Machine-learning estimates, not calculations

Within surrogate r²SCAN+rVV10, a Fm-3m Al(111)/P4/nmm HfSiS(001) stack is found to have a W_sep of 0.6 J m-2.
Within surrogate r²SCAN+rVV10, a Cmcm YGe(111)/Pbcn Mo₂C(101) stack is found to have a W_sep of 3.22 J m-2.
Pm-3m TiRe(110) on C2/m CuNbO3(110) was studied in surrogate r²SCAN+rVV10 (remark: this method failed a lab check: work of separation), where its W_sep equals 2.86 J m-2.
Within surrogate r²SCAN+rVV10, a Fm-3m Al(111)/Cmcm ScSi(010) stack is found to have a W_sep of 1.86 J m-2.
a Cmcm YGe(001)/P4₂/mnm CrO₂(101) stack was studied in surrogate r²SCAN+rVV10, where its W_sep equals 2.67 J m-2.
a Pm-3m LaMg(100)/P4/mmm CoPt(100) stack was studied in surrogate r²SCAN+rVV10, where its W_sep equals 4 J m-2.
Within surrogate r²SCAN+rVV10, a Pnma YF₃(010)/R3m RbIO₃(11-20) stack is found to have a W_sep of 0.74 J m-2.
Within surrogate r²SCAN+rVV10, a R-3m RbHoSe₂(10-11)/Pmc2₁ ScAlN₂(110) [wurtzite (10-10)] stack is found to have a W_sep of 0.74 J m-2.
a Pm-3m HfRu(110)/P6₃mc CuI(10-10) stack was studied in surrogate r²SCAN+rVV10 (remark: this method failed a lab check: work of separation), where its W_sep equals 1.75 J m-2.
Within surrogate r²SCAN+rVV10, a P2₁3 RhSi(110)/P-4m2 HgCdTe₂(100) [zincblende (110)] stack (remark: this method failed a lab check: work of separation) is found to have a W_sep of 1.06 J m-2.
P-31c Ti3O(10-11) on P42/mnm MoO2(100) was studied in surrogate r²SCAN+rVV10, where its W_sep equals 4.13 J m-2.
I41md NbAs(103) on Cmmm Nb5B6(010) was studied in surrogate r²SCAN+rVV10, where its W_sep equals 3.96 J m-2.
a Pm-3m CoGa(110)/Fm-3m Rb₂SnCl₆(110) stack was studied in surrogate r²SCAN+rVV10 (remark: this method failed a lab check: work of separation), where its W_sep equals 0.42 J m-2.
Within surrogate r²SCAN+rVV10, I-42d ZnSiAs2(101) on F-43m ZnSe(110) is found to have a W_sep of 0.62 J m-2.
Y(0001) on top of Ca-terminated CaZrO₃(010) was studied in surrogate r²SCAN+rVV10 (remark: this method failed a lab check: a work of adhesion's change between two substrates), where its W_sep equals 1.65 J m-2.
an I4/mcm Co₂B(211)/Pm-3m SrZrO₃(100) stack was studied in surrogate r²SCAN+rVV10 (remark: this method failed a lab check: work of separation), where its W_sep equals 1.3 J m-2.